Output of a DFT surrogate for known or invented materials (not calculations).

We ran ML-r2SCAN+rVV10 on PrCd(100)/potassium azide (001) (remark: this method failed a lab check) and found that its work of separation is 1.84 J/m².
When Fm-3m SrSe(100) on P21/c LaVO4(010) is calculated with ML-r2SCAN+rVV10 (remark: this method failed a lab check), the work of separation is 0.56 J/m².
When a β-(In0.25Ga0.75)2O3/β-(In0.125Ga0.875)2O3 heterostructure, (001) orientation, at the in-plane lattice constant of β-Al1.25In0.25Ga0.5O3 is calculated with an ML model of a dielectric-dependent hybrid+SOC (remark: this method failed a lab check), the hole barrier from the first layer into the second is 0.13 eV.
We ran ML-r2SCAN+rVV10 on the Nb2CS2–ML MoSi2N4 interface and found that its unrelaxed work of separation is 0.33 J/m².